Na2AgBr2I    ML-estimated fundamental band gap    3.75 electron-volts
Ta4Ga3Ru3O19    ML-estimated static dielectric constant    19
Zr2Pd2Ni4P    ML-estimated Knoop hardness    7.6 gigapascals
ZrInNbS    ML-estimated electrical resistivity ρ    37 μΩ cm
Ca0.003Sr0.003Fe0.01Zn0.97Mg0.014CO3    ML-estimated optical refractive index    1.84
CeS1.96Te0.04    ML-estimated high-frequency permittivity    8.2
LaAl1.85Ni3.15    ML-estimated formation enthalpy    -0.60 eV per atom
Sr2LiGa3    ML-estimated Debye characteristic temperature    240 K
Li4Ga3NiH15    ML-estimated formation enthalpy    -0.08 eV per atom
orthorhombic H2Se (#57)    ML-estimated direct bandgap    3.70 electron volts
Na2RuCl6    ML-estimated formation enthalpy    -1.38 eV per atom
CaCS3    ML-estimated room-temperature thermal conductivity    1.36 W/(m K)